MgMn3F8 (C2/m), at 300 K | ML-r2SCAN+U | κ_L (isotopically pure) 4.4 W/(m·K)
MnRuF6 (R-3), at 300 K | ML-DFT-r2SCAN | κ_L (isotopically pure) 4.3 W/(m·K)
triclinic LiAc2Mg3CuSe2O5 (P-1), at a temperature of 300 K | ML-DFT-r2SCAN | κ_L (isotopically pure) 2.07 W/(m·K)
BaCaHgP2 (Cmc21) | ML-r2SCAN+rVV10 | average lattice thermal conductivity κ_L at 300 K without isotope scattering (Boltzmann transport equation, r2SCAN) 1.56 W/(m·K)
orthorhombic Ca3NiO4 (Cmmm), at a temperature of 300 K | ML-DFT-r2SCAN | κ_L (isotopically pure) 8.9 W/(m·K)
orthorhombic Ac3NO3 (Pnma), at a temperature of 300 K | ML-DFT-r2SCAN | κ_L (isotopically pure) 2.92 W/(m·K)
tetragonal CaGa2GeN4 (I-42m) | ML-DFT-r2SCAN | average lattice thermal conductivity κ_L at 300 K without isotope scattering (Boltzmann transport equation, r2SCAN) 25.8 W/(m·K)
La2CoIrO6 (R-3), at 300 K | ML-r2SCAN+U | κ_L (isotopically pure) 2.56 W/(m·K)
triclinic RaAlSi5O2N7 (P1), temperature: 300 | ML-DFT-r2SCAN | average lattice thermal conductivity κ_L at 300 K without isotope scattering (Boltzmann transport equation, r2SCAN) 8.6 W/(m·K)
orthorhombic BaMg2OsH8 (Fddd), at a temperature of 300 K | ML-r2SCAN+rVV10 | κ_L (isotopically pure) 4.6 W/(m·K)
Ba3Ca2TeO8 (Pmmm) | ML-DFT-r2SCAN | average lattice thermal conductivity κ_L at 300 K without isotope scattering (Boltzmann transport equation, r2SCAN) 1.92 W/(m·K)
trigonal KBiMnBr6 (P-31c), at a temperature of 300 K | ML-r2SCAN+U+rVV10 | κ_L (isotopically pure) 0.61 W/(m·K)
rhombohedral ordered Mg0.8Hg0.2Te (R3m), at a temperature of 300 K | ML-DFT-r2SCAN | κ_L (isotopically pure) 2.80 W/(m·K)
hexagonal neodymium hydroxysulfate (P6_3/m) | ML-DFT-r2SCAN | average lattice thermal conductivity κ_L at 300 K without isotope scattering (Boltzmann transport equation, r2SCAN) 2.53 W/(m·K)
triclinic BeAl2Ge2As4 (P-1) | ML-r2SCAN+rVV10 | average lattice thermal conductivity κ_L at 300 K without isotope scattering (Boltzmann transport equation, r2SCAN) 22.9 W/(m·K)
tetragonal Ca3MgO4 (I4/mmm), temperature: 300 | ML-DFT-r2SCAN | average lattice thermal conductivity κ_L at 300 K without isotope scattering (Boltzmann transport equation, r2SCAN) 8.7 W/(m·K)
hexagonal Ac3MnAlTe7 (P6_3), at a temperature of 300 K | ML-DFT-r2SCAN | κ_L (isotopically pure) 0.79 W/(m·K)
BeMnO2 (Pca21), at 300 K | ML-r2SCAN+U | κ_L (isotopically pure) 15.8 W/(m·K)
monoclinic KPtIBr2 (P2_1/c) | ML-r2SCAN+rVV10 | average lattice thermal conductivity κ_L at 300 K without isotope scattering (Boltzmann transport equation, r2SCAN) 0.42 W/(m·K)
tetragonal Ag2BeSnSe4 (I-4) | ML-r2SCAN+rVV10 | average lattice thermal conductivity κ_L at 300 K without isotope scattering (Boltzmann transport equation, r2SCAN) 0.72 W/(m·K)
monoclinic Zr2GeO6 (P2_1/c), at a temperature of 300 K | ML-DFT-r2SCAN | κ_L (isotopically pure) 5.8 W/(m·K)
chalcopyrite BeSnP2 | ML-DFT-r2SCAN | average lattice thermal conductivity κ_L at 300 K without isotope scattering (Boltzmann transport equation, r2SCAN) 40 W/(m·K)
tetragonal CoVO4 (P-42m), at a temperature of 300 K | ML-r2SCAN+U | κ_L (isotopically pure) 11.3 W/(m·K)
CsSiAsTe (P-1), at 300 K | ML-DFT-r2SCAN | κ_L (isotopically pure) 0.47 W/(m·K)
Ni2FeNbO6 (R3), at 300 K | ML-r2SCAN+U | κ_L (isotopically pure) 8.5 W/(m·K)
KLiVCuO4 (Pmn21), at 300 K | ML-r2SCAN+U | κ_L (isotopically pure) 1.29 W/(m·K)
monoclinic Ba2CuTeO6 (C2/m) | ML-DFT-r2SCAN | average lattice thermal conductivity κ_L at 300 K without isotope scattering (Boltzmann transport equation, r2SCAN) 2.18 W/(m·K)
cubic Lu3BiS6 (Ia-3), at a temperature of 300 K | ML-DFT-r2SCAN | κ_L (isotopically pure) 2.80 W/(m·K)
RaPr2MnS5 (I4/mcm), at 300 K | ML-DFT-r2SCAN | κ_L (isotopically pure) 1.32 W/(m·K)
tetragonal Mg2YSbO6 (I-4) | ML-DFT-r2SCAN | average lattice thermal conductivity κ_L at 300 K without isotope scattering (Boltzmann transport equation, r2SCAN) 4.8 W/(m·K)
orthorhombic PdFe2S4O16 (Pbca), at a temperature of 300 K | ML-DFT-r2SCAN | κ_L (isotopically pure) 1.35 W/(m·K)
trigonal Ba4Ta2O9 (P321), temperature: 300 | ML-DFT-r2SCAN | average lattice thermal conductivity κ_L at 300 K without isotope scattering (Boltzmann transport equation, r2SCAN) 1.27 W/(m·K)